These calculated values have been blurred a little, so none is exact.

For P41212 TeO2(110) on I4/mmm Ca4P2O(101), the valence-band edge of TeO2 above that of Ca4P2O at the approximate r2SCAN+rVV10 with HSE06 band edges level of theory is -2.37 eV.
As for Ga for Si in plane 3 (site 1, with 4 Si as neighbours) at a contact of amorphous Ti0.50Si0.50 on Si, sample 1, the change in n-type Schottky barrier height with approximate r2SCAN (VASP, relaxed) comes out at 0.2 eV.
The predicted upper bound to the energy barrier for migration in three dimensions for Fe migration by the interstitial mechanism in YOF (R-3m, rhombohedral, charge +1, unpaired electrons: 3), using approximate r²SCAN, is about 3.62 eV.
For the Cl(O)–Hf(Zr) complex in monoclinic O2Zr, the binding energy of the complex for neutral pair from neutral constituents (> 0 is attractive) expected from approximate HSE is 0.30 eV.
In the case of P-3m1 Ta2C(0001) on a P-6m2 LiPd(0001) substrate, the work of separation W_sep from approximate r2SCAN+rVV10 is about 4.04 J/m^2.
The table lists the approximate HSE binding energy of the complex for Fermi level at the conduction band minimum (> 0 is attractive) for Te on Si's site next to a vacancy of Si in diamond cubic Si (Fd-3m) (remark: the host may rearrange around v_Si(-2)) as about 2.54 eV.
Checked the approximate HSE06 + SOC valence-band edge of Hg0.3125Zn0.6875Se above that of InP for the Zn0.6875Hg0.3125Se–InP heterointerface, strained to InP (110) and got about -0.08 eV.
The approximate r²SCAN band offset shift (In0.5Al0.5P − In0.5Ga0.5P) for an interstitial hydrogen atom at the interface of In0.5Al0.5P grown on (001)-oriented In0.5Ga0.5P (1.55×10¹⁴/cm²) is about 0.0 eV.
When vacancy-assisted diffusion of substitutional gallium on indium sites in In2O3 (Ia-3, no. 206, bixbyite, -3 charge state) is treated with approximate r²SCAN, the energy of the highest-lying transition state in which the impurity atom moves is 2.03 eV.
With the approximate LDA (Quantum ESPRESSO, on a learned potential's structure) functional, the segregation energy normalized by the number of defects for the Mo Σ5(310) GB with interstitial O (site 1), interstitial C (site 3) and substitutional C (compressed site) works out to about -1.64 eV.
The conduction-band edge of antimonene above that of BiTeI obtained with approximate r2SCAN+rVV10 with HSE06 band edges for antimonene on BiTeI (remark: unreliable, as it has next to no gap) is 1.71 eV.
